Output of a DFT surrogate for real and hypothetical materials

With ML-r2SCAN, we obtain for the (100) surface of Zr3AlGa2Co2 (C2) a γ_surf of 1.9 J/m². Calculations on TiB in contact with InAlAs₂(001) with ML-r2SCAN yield an energy per unit interface area of 1.2 J/m². With ML-r2SCAN, we obtain for MgBe2B6O12 (Pnc2) an ε∞ of 2.9. Calculations on Ba₆Sb₃IBr₂(111̄) (C2/m, #12) with ML-r2SCAN yield an E_vac − E_VBM of 3.3 eV. Calculations on InVF4 (C2/c) with ML-r2SCAN+U yield a G-modulus of 20 GPa. With ML-r2SCAN, we obtain for CaSn₃ in contact with β-Ga₂O₃(001) an energy per unit interface area of -0.9 J/m². With ML-r2SCAN+U, we obtain for Rb6Mn3HOF11 (P4/mmm) an effective mass of a hole (m*h) of 7 mₑ. Calculations on Bi on Cu's site in Bi2CuAlS5 (Pnma) (in the growth that favours it most) with ML-r2SCAN+rVV10 with HSE06 band edges (remark: further charges may be stable) yield a formation energy with the Fermi level at midgap of 1.4 eV.